Q: What does ML-DFT-HSE06 give for V_Li in Li2S2SiTe (space group Imm2) (remark: further charges may be stable)?
A: The acceptor level (0/-1) above E_v is 0.7 eV.

Q: What does ML-r²SCAN+rVV10 give for ordered Ba0.5Sr0.5BSe3 (space group P41)?
A: The predicted energy gap is 2.0 eV.

Task: estimate the ML-DFT-r2SCAN result for the (31-1) surface of Mg2RhSi2 (space group C2/m).
Answer: work function Φ 4.2 eV

Q: What does ML-r²SCAN+rVV10 give for the EuP4S3Se2Y8 (11-2) surface (space group P2/m)?
A: The work function Φ is 2.8 eV.